compound & symmetry & case & functional & remark & result \\
\hline
Pd$_4$RhNi & C2/m & - & ML-r2SCAN & - & E$_f$ 0.04 eV atom⁻¹ \\
tantalum carbide (100)/1L-antimonene contact & - & - & ML-r2SCAN+rVV10 with HSE06 band edges & this method failed a lab check & Schottky barrier to the conduction band 0.45 eV \\
AuAgTe$_4$ & P2/c & - & ML-r2SCAN & - & E$_f$ -0.06 eV atom⁻¹ \\
iridium triphosphide (110) with a cubic gallium nitride (111)A overlayer & - & - & ML-r2SCAN+rVV10 & this method failed a lab check & work of separation 2.83 J/m2 \\
Pt$_{12}$Pd$_2$AgLu$_2$ & Pmm2 & - & ML-r2SCAN & - & bulk resistivity at room temperature 27.0 uOhm cm \\
indium (101)/1L-MoS$_2$ contact & - & - & ML-r2SCAN+rVV10 & - & energy per unit area to separate the interface into unrelaxed slabs 0.46 J/m2 \\
interface between YSn$_3$ and β-Ga$_2$O$_3$ (100) & - & - & ML-r2SCAN with HSE06 band edges & this method failed a lab check & Schottky barrier to the conduction band 0.28 eV \\
La2IrAg & P21/m & La migration by the vacancy mechanism, path: the easiest & ML-r2SCAN on a learned potential's paths & - & E$_m$ 0.79 eV \\
barium orthovanadate (Ba$_3$V$_2$O$_8$) & Cmce & - & ML-r2SCANh & - & ion-clamped dielectric constant 3.43 \\
La6N4Te & Cmcm & (011) surface & ML-r2SCAN & - & workfunction 2.50 eV \\
junction between β-(Al$_x$Ga$_{1-x}$)$_2$O$_3$ (x = 0.625) and β-Al$_{1.5}$In$_{0.25}$Ga$_{0.25}$O$_3$, coherently strained to (010)-oriented β-Al$_{1.5}$Ga$_{0.5}$O$_3$ & - & - & an ML model of a dielectric-dependent hybrid + SOC & this method failed a lab check & band offset CBM(β-Al$_{1.5}$In$_{0.25}$Ga$_{0.25}$O$_3$) − CBM(β-Al$_{1.25}$Ga$_{0.75}$O$_3$) -0.45 eV \\
Ga$_2$Al$_2$Mg$_3$C$_3$N$_{10}$ & R3 & - & ML-r2SCANh & - & ion-clamped dielectric constant 3.53 \\
(110) Rh$_5$Mg$_2$GeSb$_2$ surface & P4/mbm & - & ML-r2SCAN & - & S adsorption energy (r2SCAN) -1.61 eV \\
CdMgSe$_2$ & P4$_2$/mnm & - & ML-HSEsol & - & ε$_s$ 7.4 \\
Cr in Ru at 550 K & - & - & ML-r2SCAN & - & GB segregation free energy -0.18 eV \\
strontium molybdate (001) with a platinum (001) overlayer & - & - & ML-r2SCAN+rVV10 with HSE06 band edges & - & Schottky barrier to the conduction band 1.60 eV \\
In2RuO6 & Pnnm & at 300 K & ML-r2SCAN & - & monoisotopic lattice thermal conductivity 4.8 W/mK \\
Hf$_2$In$_2$N$_3$ & Pmma & nitrogen vacancy migration, path: the easiest & ML-r2SCAN on a learned potential's paths & - & E$_m$ 1.64 eV \\
WCdTb$_2$Ca$_4$O$_{11}$ & C2/c & - & ML-r2SCAN & - & G 58 GPa \\
Li5ClO6 & R-3c & - & ML-r2SCAN & - & G 49 GPa \\
CrIr2Ag & P4/mmm & (101) surface & ML-r2SCAN & - & workfunction 4.55 eV \\
rhodium diarsenide (RhAs$_2$) & P2$_1$/c & aluminum incorporated on the arsenic sublattice (Al$_{\mathrm{As}}$), in the growth environment that most promotes this defect & ML-r2SCAN with HSE06 band edges & further charges may be stable & formation energy with the Fermi level at midgap 1.28 eV \\
Zn$_{16}$Cu$_7$Hf$_6$ & Fm-3m & - & ML-r2SCAN & - & bulk elastic modulus 129 GPa \\
(20-1) NpLa$_2$Tl$_3$Te$_6$ surface & C2/m & from the bulk band edges & ML-r2SCAN+rVV10 & - & ionization potential 4.21 eV \\